{"compound": "amorphous As25Sb28Ge16Te19S12", "method": "ML-r2SCAN+D3", "remark": "a learned potential made the glass", "estimated gap without tail states [eV]": 1.09}
{"compound": "Pbcn Mo2C(010) on Fm-3m Li2Te(111)", "method": "ML-r2SCAN+rVV10 with HSE06 band edges", "remark": "this method failed a lab check", "electron barrier [eV]": 1.06}
{"compound": "Im-3m Fe(110) on Pnna GeAsSe(001)", "method": "ML-r2SCAN+rVV10", "remark": "this method failed a lab check", "work of separation [J/m²]": 1.77}
{"compound": "non-crystalline La₀.₅Mg₀.₄Te₀.₁O₁.₃₅", "method": "an ML model of a learned potential", "density [g/cm³]": 5.12}
{"compound": "TaNb₂Se₄S₂", "space_group": "Cm", "method": "ML-r2SCAN+rVV10", "bulk modulus [GPa]": 46.5}
{"compound": "tetragonal Ta₅Si₃(110)/α-BaCu₂Se₂(100)", "method": "ML-r2SCAN+rVV10 with HSE06 band edges", "remark": "this method failed a lab check", "electron barrier [eV]": 0.80}
{"compound": "Ba₂MgV₃Sb₄", "space_group": "P6₃mc", "method": "ML-r²SCAN", "bulk modulus [GPa]": 48.6}
{"compound": "GeSi", "space_group": "F-43m", "system": "Al on Si's site, in the growth that favours it most", "method": "ML-r2SCAN with HSE06 band edges", "remark": "further charges may be stable", "formation energy with Fermi level in mid gap [eV]": 0.19}
{"compound": "TmZrN₂", "space_group": "Fd3̄m", "system": "neutral nitrogen monovacancy, at the N-rich extreme", "method": "ML-r²SCAN", "defect formation energy [eV]": 4.40}
{"compound": "non-crystalline Ge₀.₆₇Hf₀.₃₃O₂", "method": "ML-r2SCAN+rVV10", "remark": "a learned potential made the glass", "formation energy [eV/atom]": -2.35}
{"compound": "LuBO₃", "space_group": "R3̄c", "system": "(101̄4) facet", "method": "an ML model of the study of adsorption in HSE06 (starting from r2SCAN's structures)", "adsorption energy of H2O by HSE06 [eV]": -0.97}
{"compound": "CsCr2Se4", "space_group": "Pm", "method": "ML-r²SCAN", "bulk modulus [GPa]": 28.9}
{"compound": "Ga₂S₃", "space_group": "I4₁/amd", "system": "manganese-for-gallium substitution, under the most favorable growth conditions for the defect", "method": "ML-r2SCAN with HSE06 band edges", "remark": "further charges may be stable", "formation energy with Fermi level in mid gap [eV]": 0.20}
{"compound": "interface of In₀.₁₂₅Al₀.₅Ga₀.₃₇₅N with AlN, strained to GaN (0001)", "method": "ML-HSE06+SOC", "remark": "this method failed a lab check", "hole barrier from the first layer into the second [eV]": 0.32}
{"compound": "amorphous Ga64Al20Bi8Ti8 oxide", "method": "ML-r2SCAN+rVV10", "remark": "a learned potential made the glass", "formation energy [eV/atom]": -2.31}
{"compound": "Ni(IO₃)₂·2H₂O", "space_group": "P2₁/c", "system": "T/K = 300", "method": "ML-r2SCAN+rVV10", "isotopically pure lattice thermal conductivity [W/(m K)]": 2.72}